Surrogate-model predictions

cuprite Cu<sub>2</sub>O in Pn-3m, interstitial Hf diffusion, q = 0
functional: ML-r²SCAN
migration barrier: 1.07 eV

wurtzite GaN, In<sub>Ga</sub>–Vac<sub>Ga</sub> center
functional: surrogate HSE
remark: shallow levels aren't counted
(0/+1) defect level above the top of the valence band: 0.69 eV

α-quartz SiO2 in P3221, Hf on Si's site next to Zn on Si's site
functional: ML-estimated HSE
binding energy of the complex for Fermi energy at mid-gap (> 0 is attractive): 0.04 eV

monoclinic HfO2 in P21/c, interstitial Cu next to interstitial Na
functional: surrogate HSE
remark: shallow levels aren't counted
(+3/+4) defect level above the top of the valence band: 0.45 eV